Read every value below as a machine-learned estimate of what the stated method would give, not as a calculation or measurement. Some random noise has been added.

This section concerns a defect pair in silicon with interstitial Mo next to the Li interstitial, whose pair binding strength (energy by which the neutral pair lies below its separate neutral constituents) in ML-estimated HSE06 is about 0.7 eV.
As for the first-neighbour pair formed by Zn on the N sublattice and the C_N substitutional defect in Si2N2O (Cmc21), the binding energy (separated minus paired, all defects neutral) with ML-estimated HSE06 comes out at 1.1 eV.
For the Mg-on-Si substitution with a single F interstitial as its nearest neighbour in silicon, ML-estimated HSE06 gives the defect binding energy (pair and separate parts all uncharged, positive means bound) as 2.0 eV.
[ML-estimated r2SCAN+rVV10] The work of adhesion (energy per area to part the interface into relaxed surfaces, leaving the impurity where the energy is lower) for Os(0001) on Nb2O5(110) (B-type pentoxide structure) with an amount of H equivalent to 0.67 ML where the two meet (remark: this method failed a lab check: a work of adhesion's change between two substrates) is about 1.2 J/m2.
This section concerns the dopant-decorated vacancy Al4V in germanium after capturing an interstitial Mn atom (remark: all defects neutral), whose binding energy of the added interstitial in ML-estimated HSE06 is 2.72 eV.
Entry for Ni at a site normally held by Si as a nearest neighbour of the N_Si substitutional defect in SiGe: ML-estimated HSE06 pair dissociation energy (energy needed to split the neutral pair into isolated neutral defects) = about 1.39 eV.
ML-estimated r2SCAN+rVV10 | W(110) on V-ended V3Si(001) (A15 structure) with a sheet density of 6.9e14 H atoms per cm² where the two meet (remark: this method has passed no lab check, and failed one on pairs that react) | work of separation (relaxed separated slabs minus the joined interface, per unit area, with the impurity on its preferred side) | 3.8 J/m²
Turning to a single Sc interstitial next to a single Co interstitial in wurtzite ZnO, the ML-estimated HSE06 complex binding energy (sum of the two neutral formation energies minus that of the neutral pair) amounts to about 1.7 eV.
The neutral binding energy (referenced to the two isolated neutral defects, positive if pairing is favoured) that ML-estimated HSE06 assigns to the nearest-neighbour configuration of O at a site normally held by S and a single N atom replacing S in bulk 2H-WS2 is 0.0 eV.
Within ML-estimated r2SCAN+rVV10, the interfacial work of separation for an overlayer of Pb(001) on LiNbO3(11-20) (lithium niobate structure) with H at a dose of 1.3e15 cm^-2 at the buried interface (remark: this method failed a lab check: a work of adhesion's change between two substrates) comes to about 0.34 J/m2.
The ML-estimated r2SCAN work of separation for the Pd(111)/SrSnO3(001) (orthorhombic perovskite structure) stack with 1/4 ML of S between the layers (remark: not checked against measurements) is 0.6 J/m2.
When a single N atom replacing Si at the boundary between Si(110) and a film of TaV2 (remark: an idealized interface) is treated with ML-estimated r2SCAN, the dopant segregation energy (best interface site relative to the semiconductor interior, negative if the interface is preferred) is about -1.9 eV.
At the ML-estimated r2SCAN level, the relaxed film-substrate work of separation for the Bi(0001)/MnP-type NiGe(011) stack with O at a dose of 4.2e14 cm^-2 between the layers (remark: not checked against measurements) is 0.9 J/m2.
Modelling a single Ru atom replacing Hf and the Ag-on-Hf substitution on neighbouring sites in monoclinic HfO2 with ML-estimated HSE06, one finds that the complex binding energy (sum of the two neutral formation energies minus that of the neutral pair) is 1.1 eV.
Applied to interstitial N at the interface between TaMoN (relaxed from COD 1525430) and Si(001) (remark: an idealized interface), ML-estimated r2SCAN gives the solute segregation energy (energy with the dopant at its preferred interface site less that with it in the semiconductor) as -3.1 eV.
For Ag(111) on GeO2(101) (rutile structure) with 1/2 ML of F between them (remark: this method failed a lab check: a work of adhesion's change between two substrates), the separation energy per unit area (after relaxation, impurity kept on the side that minimizes the energy) at the ML-estimated r2SCAN+rVV10 level of theory is 1.9 J/m2.
For reference, the ML-estimated r2SCAN segregation energy (final minus initial energy as the dopant leaves the semiconductor interior for the best interface site) for a single Pd interstitial at the boundary between Si(110) and a film of IrO2 (remark: an idealized interface) is about -0.9 eV.
